Values estimated by a neural network.

junction between SrZrO3 and KTaO3 on Sr0.5Ca0.5ZrO3(001) by an ML model of a dielectric-dependent hybrid + SOC (remark: this method failed a lab check) => valence band lineup (SrZrO3 measured from KTaO3) -0.47 eV
Ca0.5Pb0.5SnO3/SrSnO3 on LaSc0.5In0.5O3(001) by an ML model of a dielectric-dependent hybrid + SOC (remark: this method failed a lab check) => valence band lineup (Ca0.5Pb0.5SnO3 measured from SrSnO3) 1.23 eV
junction between CaxPb1−xHfO3 (x = 0.5) and LaInO3 on PrScO3(001) by an ML model of a dielectric-dependent hybrid + SOC (remark: this method failed a lab check) => valence band lineup (Ca0.5Pb0.5HfO3 measured from LaInO3) 0.85 eV
junction between β-(AlxGa1−x)2O3 (x = 0.75) and β-(InxGa1−x)2O3 (x = 0.125) on β-Ga2O3(−201) by an ML model of a dielectric-dependent hybrid + SOC (remark: this method failed a lab check) => valence band lineup (β-Al1.5Ga0.5O3 measured from β-In0.25Ga1.75O3) -0.49 eV
β-Al1.25Ga0.75O3/β-Al0.75Ga1.25O3 on β-AlGaO3(010) by an ML model of a dielectric-dependent hybrid + SOC (remark: this method failed a lab check) => valence band lineup (β-Al1.25Ga0.75O3 measured from β-Al0.75Ga1.25O3) -0.10 eV
junction between Sr0.5Pb0.5Sn0.75Ti0.25O3 and CaHfxTi1−xO3 (x = 0.25) on SrTiO3(001) by an ML model of a dielectric-dependent hybrid + SOC (remark: this method failed a lab check) => valence band lineup (Sr0.5Pb0.5Sn0.75Ti0.25O3 measured from CaHf0.25Ti0.75O3) 0.88 eV
β-In0.5Ga1.5O3/β-AlIn0.5Ga0.5O3 on β-Al1.25In0.25Ga0.5O3(−201) by an ML model of a dielectric-dependent hybrid + SOC (remark: this method failed a lab check) => valence band lineup (β-In0.5Ga1.5O3 measured from β-AlIn0.5Ga0.5O3) 0.12 eV
β-Al0.75Ga1.25O3/β-In0.25Ga1.75O3 on β-Al0.5Ga1.5O3(010) by an ML model of a dielectric-dependent hybrid + SOC (remark: this method failed a lab check) => valence band lineup (β-Al0.75Ga1.25O3 measured from β-In0.25Ga1.75O3) 0.03 eV
BaHf0.5Ti0.5O3/Ba0.5Sr0.5Zr0.75Sn0.25O3 on KTaO3(001) by an ML model of a dielectric-dependent hybrid + SOC (remark: this method failed a lab check) => valence band lineup (BaHf0.5Ti0.5O3 measured from Ba0.5Sr0.5Zr0.75Sn0.25O3) 0.41 eV
junction between KNbxSb1−xO3 (x = 0.75) and YxBi1−xScO3 (x = 0.5) on PbZr0.25Ti0.75O3(001) by an ML model of a dielectric-dependent hybrid + SOC (remark: this method failed a lab check) => valence band lineup (KNb0.75Sb0.25O3 measured from Y0.5Bi0.5ScO3) -1.15 eV
junction between SrHfO3 and PbZrO3 on NdScO3(001) by an ML model of a dielectric-dependent hybrid + SOC (remark: this method failed a lab check) => valence band lineup (SrHfO3 measured from PbZrO3) -1.29 eV
junction between Ba0.5Sr0.5Hf0.25Sn0.75O3 and CaHfO3 on PrScO3(001) by an ML model of a dielectric-dependent hybrid + SOC (remark: this method failed a lab check) => valence band lineup (Ba0.5Sr0.5Hf0.25Sn0.75O3 measured from CaHfO3) -0.25 eV